Compound; Symmetry; Case; Theory; Remark; Result
amorphous B11C11N16Si62 (2.261 g/cm3); -; -; ML-r²SCAN with HSE06's shift; "a learned potential made the glass; this method failed a lab check"; index of refraction at 633 nm 3.45
MnFeNi2B2; P-42m; neutral Ni vacancy, Ni-rich; ML-DFT (r2SCAN); -; unrelaxed defect formation energy 1.97 eV
Ba2CeO10P2; #12; -; ML-DFT (r2SCAN); -; ΔE_f with SOC -2.96 eV/atom
Ba6SrZrB6O18; #148; missing O atom (v_O), in the growth that favours it most; ML-r²SCAN with HSE06 band edges; further charges may be stable; formation energy in the +1 charge state with the Fermi level at the valence band maximum -1.71 eV
CaSr3Au3; Cmcm; -; ML-DFT (r2SCAN); -; width of the energy range where the principal components of Re ε differ in sign 0.000 eV
Rh4MgLa2Ge3; #115; -; ML-DFT (r2SCAN); -; longitudinal wave speed c_L 4.58 km/s
SnRhCo4Mg2; #166; -; ML-DFT (r2SCAN); -; imaginary relative permittivity (2nk) at 633 nm 22.7
RhBi/Si(111) Schottky contact, with Al segregation; -; -; ML-r²SCAN with HSE06 band edges; this method failed a lab check; Schottky barrier Φ_p 0.50 eV
La2YMoIr11Rh6; P4mm; -; ML-DFT (r2SCAN); -; lowest principal unscreened plasma frequency 2.66 eV
CaH5C4N6Cl3; #14; -; ML-r²SCAN+rVV10 shifted to the HSE06 gap; -; predicted energy difference ΔE (absorption onset minus band gap) 0.094 eV
Ni-diopside (NiCaSi2O6); -; -; ML-r²SCAN+U; -; Θ_D from the first moment of the phonon DOS 900 K
Bi4O9; #1; -; ML-r²SCAN with independent particles and G0W0's gap; -; ν_d 11.0